# Neural-network predictions (not first-principles results)

CsCuZrS3 (space group P-1) was studied in ML-r2SCAN+rVV10, where its κ$_{L}$ (avg., isotopically pure, 300 K, r2SCAN-BTE) equals 2.04 W/(m K).
AuRhS2 (space group R-3m) was studied in ML-r2SCAN+rVV10, where its κ$_{L}$ (avg., isotopically pure, 300 K, r2SCAN-BTE) equals 31.4 W/(m K).
monoclinic MnC₂O₄ (space group C2/c) (temperature: 300 K) was studied in ML-r2SCAN+U, where its isotopically pure κ$_{ph}$ equals 3.4 W/(m K).
Ra$_{6}$CaSn(BiO$_{3}$)$_{6}$ (space group P1, no. 1) was studied in ML-r²SCAN, where its κ$_{L}$ (avg., isotopically pure, 300 K, r2SCAN-BTE) equals 0.87 W/(m K).
Within ML-r²SCAN, BeAl$_{2}$SiN$_{4}$ (space group Pmn2$_{1}$, no. 31) (temperature: 300) is found to have a κ$_{L}$ (avg., isotopically pure, 300 K, r2SCAN-BTE) of 106 W/(m K).
Within ML-r²SCAN, BaVO$_{2}$(PO$_{4}$) (space group P2$_{1}$/c, no. 14) (at T = 300 K) is found to have an isotopically pure κ$_{ph}$ of 1.64 W/(m K).
Within ML-r²SCAN, ScTl$_{3}$HO$_{5}$ (space group C2/m, no. 12) (temperature: 300) is found to have a κ$_{L}$ (avg., isotopically pure, 300 K, r2SCAN-BTE) of 1.36 W/(m K).
KCoGeTe$_{3}$ (space group P2$_{1}$/m, no. 11) (at T = 300 K) was studied in ML-r2SCAN+rVV10, where its isotopically pure κ$_{ph}$ equals 1.10 W/(m K).
NbVBrClF4 (space group P-4) (at 300 K) was studied in ML-r2SCAN+U, where its isotopically pure κ$_{ph}$ equals 2.41 W/(m K).
Within ML-r²SCAN, Ag$_{2}$MgIn$_{2}$S$_{5}$ (space group Cm, no. 8) is found to have a κ$_{L}$ (avg., isotopically pure, 300 K, r2SCAN-BTE) of 1.26 W/(m K).
B$_{8}$H$_{4}$FeN$_{4}$RuS$_{4}$ (space group P4$_{2}$/mmc, no. 131) (at T = 300 K) was studied in ML-r2SCAN+rVV10, where its isotopically pure κ$_{ph}$ equals 17.4 W/(m K).
Within ML-r²SCAN, HfCO4 (space group P-1) (at 300 K) is found to have an isotopically pure κ$_{ph}$ of 4.9 W/(m K).
Li$_{3}$Hf$_{2}$Zr$_{2}$F$_{19}$ (space group P$\bar{1}$, no. 2) (at T = 300 K) was studied in ML-r²SCAN, where its isotopically pure κ$_{ph}$ equals 1.43 W/(m K).
Within ML-r²SCAN, Sr$_{2}$IrTeO$_{6}$ (space group C2/c, no. 15) (at T = 300 K) is found to have an isotopically pure κ$_{ph}$ of 2.84 W/(m K).
BaPbAlF$_{7}$ (space group P2/c, no. 13) was studied in ML-r²SCAN, where its κ$_{L}$ (avg., isotopically pure, 300 K, r2SCAN-BTE) equals 0.96 W/(m K).
Within ML-r2SCAN+rVV10, La5Cu3Pb3S13 (space group Fddd) (at 300 K) is found to have an isotopically pure κ$_{ph}$ of 0.77 W/(m K).
ScBO$_{3}$ (space group P2$_{1}$, no. 4) (at T = 300 K) was studied in ML-r²SCAN, where its isotopically pure κ$_{ph}$ equals 7.6 W/(m K).
Within ML-r2SCAN+U, ZnF2 (space group P42/mnm) (at 300 K) is found to have an isotopically pure κ$_{ph}$ of 8.1 W/(m K).
Within ML-r²SCAN, Hf$_{3}$Th$_{9}$ZrPd$_{3}$O$_{32}$ (space group P2$_{1}$, no. 4) (at T = 300 K) is found to have an isotopically pure κ$_{ph}$ of 3.7 W/(m K).
Within ML-r²SCAN, KRbSrCaP$_{2}$O$_{8}$ (space group P$\bar{3}$m1, no. 164) (at T = 300 K) is found to have an isotopically pure κ$_{ph}$ of 1.41 W/(m K).
Within ML-r²SCAN, CuThV$_{2}$O$_{8}$ (space group I$\bar{4}$m2, no. 119) is found to have a κ$_{L}$ (avg., isotopically pure, 300 K, r2SCAN-BTE) of 2.18 W/(m K).
Within ML-r2SCAN+rVV10, RbTlCdTe3 (space group Cc) (temperature: 300) is found to have a κ$_{L}$ (avg., isotopically pure, 300 K, r2SCAN-BTE) of 0.313 W/(m K).
Ge3P4 (space group P-43m) was studied in ML-r²SCAN, where its κ$_{L}$ (avg., isotopically pure, 300 K, r2SCAN-BTE) equals 28.8 W/(m K).
Within ML-r2SCAN+rVV10, Ag$_{2}$HgSiSe$_{3}$S (space group R32, no. 155) is found to have a κ$_{L}$ (avg., isotopically pure, 300 K, r2SCAN-BTE) of 0.291 W/(m K).